In place of calculations or measurements, all entries below give a machine-learned model's estimate of what the named method would yield. Some random noise has been added.

The ML-estimated HSE06 neutral complex binding energy for a complex of S occupying one O site and Si at a site normally held by O at nearest-neighbour separation in rutile GeO2 is -1.0 eV.
This section concerns P substituting for Ga and Li at a site normally held by Ga side by side in Ga2O3, whose pair binding energy (neutral charge states, negative if unbound) in ML-estimated HSE06 is 5.3 eV.
The entry for an interface holding a sheet density of 7.5e14 B atoms per cm² between La(001) and A-type sesquioxide-type La2O3(0001) (remark: not checked against measurements) records the ML-estimated r2SCAN relaxed separation work as 1.1 J/m2.
ML-estimated HSE06 total complex binding energy (summed formation energies of the neutral constituents minus that of the neutral cluster) for the vacancy-dopant cluster SnBe3V in germanium: 3.1 eV.
What does ML-estimated HSE06 give for the pair binding energy (energy of the isolated neutral defects minus that of the neutral pair) of a complex of the Hf-on-W substitution and Si on the Se sublattice at nearest-neighbour separation in monolayer WSe2? 0.7 eV.
